# Output of a DFT surrogate for known or invented materials

formula & method & remark & static k value \\
\hline
amorphous Ni73Zr12Lu8Si7 oxide & ML-r2SCAN & a learned potential made the glass & 13.4 \\
SiO₂–B₂O₃–WO₃ glass (57.1 mol% SiO₂, 19 mol% B₂O₃, 23.8 mol% WO₃) & ML-r2SCAN & a learned potential made the glass & 4.76 \\
TiO₂–ZrO₂–HfO₂–La₂O₃ glass (46.2 mol% TiO₂, 30.1 mol% ZrO₂, 16.1 mol% HfO₂, 7.5 mol% La₂O₃) & ML-r2SCAN & a learned potential made the glass & 25.1 \\
amorphous In88Sn6Al6 oxide & ML-r2SCAN & a learned potential made the glass & 15.7 \\
In₂O₃-ZnO-SnO₂ glass (molar ratio 29.9:39:31.2) & ML-r2SCAN & a learned potential made the glass & 15.4 \\
Y₂O₃–BaO glass (60 mol% Y₂O₃, 40 mol% BaO) & ML-r2SCAN & a learned potential made the glass & 17.3 \\
GeO₂–SiO₂ glass (75 mol% GeO₂, 25 mol% SiO₂) & ML-r2SCAN & a learned potential made the glass & 5.08 \\
Ga₂O₃–ZnO–BaO glass (38.9 mol% Ga₂O₃, 48.6 mol% ZnO, 12.5 mol% BaO) & ML-r2SCAN & a learned potential made the glass & 11.9 \\